Machine-learning estimates, not calculations

ferroelectric orthorhombic HfO2, iodine–silicon complex (I_{O}–Si_{O}) by ML-predicted HSE06 (remark: shallow levels aren't counted) -> transition level below conduction band (+1/-1) 2.66 eV
hexagonal La2O3, gallium–hydrogen complex (Ga_{La}–H_{i}) by ML-predicted HSE06 (remark: shallow levels aren't counted) -> transition level below conduction band (-1/-3) 0.75 eV
rutile GeO2 (P42/mnm), boron–antimony complex (B_{Ge}–Sb_{Ge}) by ML-predicted HSE06 (remark: shallow levels aren't counted) -> transition level below conduction band (+1/0) 3.49 eV
InGaZnO4 (P2/m), Mg on Zn's site next to interstitial Mn, an ordered alloy by ML-predicted HSE06 (remark: shallow levels aren't counted) -> transition level below conduction band (+1/0) 0.25 eV